Estimated by a model fitted to DFT

formula  method  remark  work of separation [J/m²]
hexagonal Nb<sub>2</sub>AlC(0001)/cubic BP(110) interface  ML-predicted r2SCAN+rVV10  this method failed a lab check: work of separation  3.59
cubic TaIr<sub>3</sub>(100)/C15 YRh<sub>2</sub>(111) interface  ML-predicted r2SCAN+rVV10  -  4.52